Estimates, from a fitted model

For each compound: ML-estimated C_33 [GPa]; ML-estimated enthalpy of formation from the elements [eV/atom]; ML-estimated highest zone-centre phonon frequency [cm-1]; ML-estimated bulk modulus [gigapascals]
Ce0.94La0.06RhCd5 128 -0.35 190 77
P3m1 W3InLiO8 231 -2.1 840 154